Machine-learning estimates, not calculations

Formula	Method	Remark	Result
H-phase Ti<sub>2</sub>AlN(0001)/cubic Sc<sub>3</sub>InN(110) stack	estimated r2SCAN+rVV10	-	ideal work of separation (W<sub>sep</sub>) 2.31 J m⁻²
quartz-type AlAsO<sub>4</sub>(01-12)/cubic CaO(100) stack	estimated r2SCAN+rVV10	-	ideal work of separation (W<sub>sep</sub>) 1.3 J m⁻²
hexagonal Sm(0001)/orthorhombic Cu<sub>3</sub>Sn(100) stack	estimated r2SCAN+rVV10	-	ideal work of separation (W<sub>sep</sub>) 2.58 J m⁻²
orthorhombic AuSn<sub>4</sub>(010)/hexagonal ZrB<sub>2</sub>(10-11) stack	estimated r2SCAN+rVV10	-	ideal work of separation (W<sub>sep</sub>) 1.86 J m⁻²
tetragonal MoSi<sub>2</sub>(110)/fcc Cu(111) stack	estimated r2SCAN+rVV10	-	ideal work of separation (W<sub>sep</sub>) 3.58 J m⁻²
hexagonal MgTe(10-10)/tetragonal TeO<sub>2</sub>(110) stack	estimated r2SCAN+rVV10	-	ideal work of separation (W<sub>sep</sub>) 0.65 J m⁻²
orthorhombic YGe<sub>3</sub>(010)/trigonal CaZn<sub>2</sub>As<sub>2</sub>(10-11) stack	estimated r2SCAN+rVV10	this method failed a lab check: work of separation	ideal work of separation (W<sub>sep</sub>) 1.44 J m⁻²
cubic Co<sub>2</sub>MnGa(110)/cubic RbF(100) stack	estimated r2SCAN+rVV10	this method failed a lab check: work of separation	ideal work of separation (W<sub>sep</sub>) 0.5 J m⁻²
orthorhombic TiGe<sub>2</sub>(001)/cubic Mg<sub>2</sub>Ge(110) stack	estimated r2SCAN+rVV10	this method failed a lab check: work of separation	ideal work of separation (W<sub>sep</sub>) 1.73 J m⁻²
rhombohedral SbI<sub>3</sub>(0001)/rhombohedral RbNdS<sub>2</sub>(0001) stack	estimated r2SCAN+rVV10	-	ideal work of separation (W<sub>sep</sub>) 0.28 J m⁻²
Pm-3m PdCu3(111) on Fd-3m NdMg2(111)	estimated r2SCAN+rVV10	-	ideal work of separation (W<sub>sep</sub>) 2.68 J m⁻²
K(110) on LaOBr(001) (matlockite structure)	estimated r2SCAN+rVV10	this method failed a lab check: a work of adhesion's change between two substrates	separation work 0.35 J m⁻²
body-centered cubic Li(110)/hexagonal Zn(0001) stack	estimated r2SCAN+rVV10	-	ideal work of separation (W<sub>sep</sub>) 1.41 J m⁻²
rhombohedral Bi<sub>2</sub>Se<sub>3</sub>(0001)/stannite-type Cu<sub>2</sub>CdGeTe<sub>4</sub>(110) stack	estimated r2SCAN+rVV10	-	ideal work of separation (W<sub>sep</sub>) 0.29 J m⁻²
cubic YB<sub>12</sub>(111)/tetragonal BaTe<sub>3</sub>(100) stack	estimated r2SCAN+rVV10	this method failed a lab check: work of separation	ideal work of separation (W<sub>sep</sub>) 1.32 J m⁻²
cubic SrMg(100)/cubic MgAu(100) stack	estimated r2SCAN+rVV10	-	ideal work of separation (W<sub>sep</sub>) 2.43 J m⁻²